Estimated by a model fitted to DFT

ML-r2SCAN predicts that Pt migration by the vacancy mechanism in ZrN [Fm-3m] (rock-salt, on Zr's site, paired with a vacancy of Zr) has a migration barrier of 3.57 eV.
ML-estimated HSE06 gives a C–Fe defect pair (C_{O}–Fe_{Ga}) in β-Ga₂O₃ (remark: shallow levels aren't counted) a (3+/0) level relative to the valence band maximum of 2.5 eV.
surrogate HSE06 gives an I–Sc defect pair (I_{As}–Sc_{Ga}) in zinc blende AsGa an E_b (energy cost of separating the pair) for neutral pair from neutral constituents of 0.32 eV.
ML-HSE06 predicts that S on Ge's site next to interstitial Cl in diamond-cubic Ge [Fd-3m] has an E_b (energy cost of separating the pair) for S_{Ge}⁰ + Clᵢ⁰ -> (S_{Ge}-Clᵢ)⁰ of 1.64 eV.
ML-estimated HSE06 gives a Te–Cu defect pair (Te_{O}–Cuᵢ) in A-La₂O₃ (remark: shallow levels aren't counted) a (+/-) level relative to the valence band maximum of 4.44 eV.
surrogate HSE06 predicts that P on Si's site next to interstitial K in alpha-quartz SiO2 [P3221] has an E_b (energy cost of separating the pair) for neutral pair from neutral constituents of 3.98 eV.
ML-estimated HSE06 predicts that a F–Nb defect pair (F_{O}–Nb_{Al}) in corundum (Al₂O₃) (remark: shallow levels aren't counted) has a (3+/2+) level's depth below the conduction band minimum of 4.87 eV.
ML-HSE06 gives a Mo–Li defect pair (Mo_{Hf}–Liᵢ) in m-HfO₂ (remark: shallow levels aren't counted) a (+/0) level relative to the valence band maximum of 4.18 eV.
surrogate HSE06 gives a N–Na defect pair (N_{C}–Naᵢ) in β-CSi an E_b (energy cost of separating the pair) for neutral pair from neutral constituents of -0.2 eV.
ML-predicted HSE06 gives interstitial W diffusion in diamond-cubic Si [Fd-3m] (charge state +2) a migration barrier of 1.74 eV.
ML-predicted HSE06 gives a C–Mn defect pair (C_{Ga}–Mnᵢ) in wurtzite GaN an E_b (energy cost of separating the pair) for C_{Ga}⁺ + Mnᵢ³⁺ -> (C_{Ga}-Mnᵢ)⁴⁺ of 0.5 eV.
ML-HSE06 predicts that a K–La defect pair (Kᵢ–Laᵢ) in rhombohedral perovskite AlLaO₃ has an E_b (energy cost of separating the pair) for Kᵢ⁺ + Laᵢ²⁺ -> (Kᵢ-Laᵢ)³⁺ of -0.15 eV.